{"formula": "Al3Ca2ORh2", "sg": "Cm", "xc": "ML-DFT-r2SCAN", "solar absorptance αs (opaque) [%]": 41.2}
{"formula": "Au2MnPd12Si2", "sg": "Pmn2_1", "xc": "ML-DFT-r2SCAN", "solar absorptance αs (opaque) [%]": 36.5}
{"formula": "Ni12P8Sc4Si3Ti6", "sg": "Pm", "xc": "ML-DFT-r2SCAN", "solar absorptance αs (opaque) [%]": 47.8}
{"formula": "intermetallic CaPt4Ru5", "sg": "P4/mmm", "xc": "ML-DFT-r2SCAN", "solar absorptance αs (opaque) [%]": 25.8}
{"formula": "CoPdAu", "sg": "P4/nmm", "xc": "ML-DFT-r2SCAN", "solar absorptance αs (opaque) [%]": 28.6}
{"formula": "As3Ba14N4P3", "sg": "Cmmm", "xc": "ML-r2SCAN+rVV10", "solar absorptance αs (opaque) [%]": 71.7}
{"formula": "intermetallic CaRh2ZnGa4", "sg": "R-3m", "xc": "ML-DFT-r2SCAN", "solar absorptance αs (opaque) [%]": 37.5}
{"formula": "HgTe3", "sg": "Pmm2", "xc": "ML-r2SCAN+rVV10", "solar absorptance αs (opaque) [%]": 33.8}